According to ML-r²SCAN+U, one tin and one iron atom with their lattice sites swapped in SnFeN₂ (No. 12) (charge: 0) has an antisite pair formation energy (nearby sites) of 1.15 eV.

According to ML-r2SCAN, one tin and one zinc atom with their lattice sites swapped in YZnSn (No. 194) (charge: 0) has an antisite pair formation energy (nearby sites) of 1.33 eV.

At the ML-r2SCAN level, one gallium and one silicon atom with their lattice sites swapped in SeGaSi (No. 62) (charge: 0) shows an antisite pair formation energy (nearby sites) of 0.75 eV.

According to ML-r2SCAN, Hf and Mn on each other's sites in Mn2HfSe4 (P4122) (charge: 0) has an antisite pair formation energy (nearby sites) of 0.32 eV.

According to ML-r2SCAN, In and Pd on each other's sites in Pd11In5 (P2/m) (charge: 0) has an antisite pair formation energy (nearby sites) of 0.87 eV.

At the ML-r2SCAN level, one molybdenum and one titanium atom with their lattice sites swapped in Ti₈Mo₂P (No. 12) (charge: 0) shows an antisite pair formation energy (nearby sites) of -0.12 eV.

At the ML-r²SCAN+rVV10 level, In and P on each other's sites in InP (F-43m) (charge: 0) shows an antisite pair formation energy (nearby sites) of 3.71 eV.

At the ML-r2SCAN level, Ga and Te on each other's sites in LuGaTeO6 (Pc) (charge: 0) shows an antisite pair formation energy (nearby sites) of 2.06 eV.